Estimated by a model fitted to DFT

Crystal; Symmetry; Case; Method; Remark; Result
wurtzite BeO; -; extra F atom between lattice sites next to Fe substituting for Be; ML-estimated HSE06; -; binding energy for Fe_Be(-2) + F_i(-1) → Fe_Be–F_i(-3) -0.19 eV
cubic diamond (carbon); -; complex of gallium at a substitutional site and vanadium at a substitutional site; surrogate HSE06; -; complex binding energy (positive = bound) for Ga_C[-1] + vanadium_C[-1] ⇌ (Ga_C–vanadium_C)[-2] -1.53 eV
4H-SiC; P63mc; Sb_C-Sn_C pair; ML-estimated HSE06; shallow levels aren't counted; ε(+3/+2) referenced to the valence band edge 0.12 eV
zinc-blende CdTe; -; Ge(i) with charge +2; ML-estimated r2SCAN; -; kinetic barrier to long-range diffusion 0.79 eV
bixbyite Y2O3; -; Cl_O-V_O pair carrying total charge +3; ML-estimated r2SCAN; -; migration barrier 1.81 eV
alpha-Al2O3; -; nearest-neighbor pair of substitutional N on the O sublattice and Be replacing an Al atom; ML-predicted HSE06; shallow levels aren't counted; CBM-referenced depth of ε(+3/+2) 7.25 eV
Hf0.5Zr0.5O2 in hafnia's polar orthorhombic form, with Hf and Zr in alternate (001) planes; -; S_O-V_Hf pair; estimated HSE06; -; complex binding energy, S_O(+2) + v_Hf(-2) → S_O–v_Hf(0) 5.44 eV
hexagonal La2O3; P-3m1; C on La's site next to Ti on La's site; ML-predicted HSE06; shallow levels aren't counted; thermodynamic charge transition level (0/-2) from the valence band 3.98 eV
monoclinic ZrO2; -; complex of substitutional S on the O sublattice and Sc replacing a Zr atom; surrogate HSE06; -; pair binding energy at total charge +5 1.81 eV
zinc-blende GaAs; -; complex of a W_Ga substitution and an oxygen interstitial; ML-predicted HSE06; shallow levels aren't counted; +2/+1 level relative to the VBM 0.33 eV
wurtzite AlN; -; As substituting for Al paired with the N monovacancy at nearest-neighbour distance; ML-estimated HSE06; shallow levels aren't counted; transition level for +1/0 relative to the VBM 3.73 eV
silicon; -; Sr in place of one Si atom next to a vacant Si site; ML-estimated HSE06; -; binding energy when E_F lies at the conduction band's bottom 3.46 eV